Neural-network predictions for possibly hypothetical materials (not simulated directly):

At the ML-r2SCAN+rVV10 level, Sr$_4$ZnGa in P4/mmm, no. 123 shows a reflectance trough wavelength of 423 nm. At the ML-r²SCAN level, sillenite Bi$_{12}$TiO$_{20}$ shows a largest longitudinal piezoelectric stress constant of 1.4 C/m2. According to ML-r²SCAN, Sr$_2$Pt$_4$Zn$_3$Ga in P$\bar{4}$m2, no. 115 has a total solar absorptance of an opaque surface of 36 %. At the ML-r²SCAN level, Sc$_6$WBi$_2$ in Pc, no. 7 shows an interband ε$_2$ at 0.75 eV of 31. According to ML-r²SCAN, Pd$_2$PtC$_3$ in Pmm2, no. 25 has a single-crystal elastic constant C44 of 78 GPa. According to ML-r2SCAN+rVV10, C$_{10}$H$_{10}$Br$_2$I$_4$CuN$_2$ in C2/c, no. 15 has an estimated E$_g$^dir of 0.9 eV. At the ML-r²SCAN level, PbS$_2$ in P4$_2$/mnm, no. 136 (evaluated at temperature T = 300 K) shows a frequency at 90% cumulative lattice thermal conductivity of 119 cm^-1. According to ML-r2SCAN+rVV10, hexagonal Ti$_5$Si$_3$(10$\bar{1}$0) grown on rhombohedral CuAlO$_2$(01$\bar{1}$2) has a shortest distance across the interface of 2.0 Å. At the ML-r²SCAN level, As2RuWO7 in P-1 shows a ν of 0.24. According to ML-r²SCAN, La$_2$ScTaFe$_8$ in R3m, no. 160 has an interband ε$_2$ at 1 eV of 45. At the ML-r2SCAN, against HSE06's band edges level, a H interstitial (H$_{i}$) in Ga$_{10}$Ge$_2$O$_{19}$ in Cmc2$_1$, no. 36 shows a depth ΔE of the deepest defect level from the closer of E$_c$ and E$_v$ of 0.36 eV. According to ML-r2SCANh, GaFe$_2$Hg$_4$Se$_8$ in P$\bar{1}$, no. 2 has an estimated band gap including spin-orbit coupling of 1.2 eV. At the ML-r2SCAN, against HSE06's band edges level, a H interstitial (H$_{i}$) in Ba$_3$Si$_2$Te$_6$ in R$\bar{3}$c, no. 167 shows a depth ΔE of the deepest defect level from the closer of E$_c$ and E$_v$ of 1.1 eV. According to ML-r2SCAN+rVV10, Ir2RhTe6 in P-31m has a θ$_D$ of 211 K. According to ML-r²SCAN, cubic InMg2SeO6 in Fm-3m, #225 has an interband ε$_2$ at 3 eV of 0.67. At the ML-r²SCAN level, tetragonal manganese iron zinc boride Mn4Fe10ZnB4 in P-42m, #111 shows a total density of states (TDOS) at E$_F$ of 0.57 per eV per atom.